Output of a DFT surrogate (not first-principles results)

ML-r2SCAN+rVV10 predicts that amorphous Al48Ni26Hf19Nb7 oxide (remark: a learned potential made the glass) has a density (d) of 5.45 g cm⁻³. ML-r2SCAN+rVV10 predicts that amorphous As41Mg33Si26 oxide (remark: a learned potential made the glass) has a density (d) of 3.49 g cm⁻³. ML-r2SCAN+rVV10 gives melt-quenched amorphous Hf-B-O-N (cation ratio Hf:B = 52:48, N/(N+O) = 0.25) (remark: a learned potential made the glass) a density (d) of 6.74 g cm⁻³. ML-r2SCAN+rVV10 predicts that melt-quenched amorphous TiSiOx (Ti:Si = 69:31) (remark: a learned potential made the glass) has a density (d) of 3.26 g cm⁻³. ML-r2SCAN+rVV10 predicts that melt-quenched amorphous HfTaZrLaOx (Hf:Ta:Zr:La = 78:13:5:4) (remark: a learned potential made the glass) has a density (d) of 9.00 g cm⁻³. ML-r2SCAN+rVV10 gives melt-quenched amorphous In0.55Zn0.32Hf0.13Ox (remark: a learned potential made the glass) a density (d) of 6.98 g cm⁻³. ML-r2SCAN+rVV10 predicts that melt-quenched amorphous Al–Te–Se (17 at.% Al, 8 at.% Te and 75 at.% Se) (remark: a learned potential made the glass) has a density (d) of 4.23 g cm⁻³. ML-r2SCAN+rVV10 predicts that melt-quenched amorphous Hf0.71Sr0.16Al0.13Ox (remark: a learned potential made the glass) has a density (d) of 7.92 g cm⁻³. ML-r2SCAN+rVV10 predicts that melt-quenched amorphous Ge–Sb–Te–Se (52 at.% Ge, 6 at.% Sb, 21 at.% Te and 21 at.% Se) (remark: a learned potential made the glass) has a density (d) of 5.24 g cm⁻³. ML-r2SCAN+rVV10 predicts that amorphous Ge27Si12Sb18Se43 (remark: a learned potential made the glass) has a density (d) of 4.59 g cm⁻³. ML-DFT-r2SCAN gives a-Fe–La–B (74 at.% Fe, 12 at.% La and 14 at.% B) (remark: a learned potential made the glass) a density (d) of 7.01 g cm⁻³. ML-r2SCAN+rVV10 gives melt-quenched amorphous Hf0.38Lu0.38Pb0.24Ox (remark: a learned potential made the glass) a density (d) of 9.09 g cm⁻³.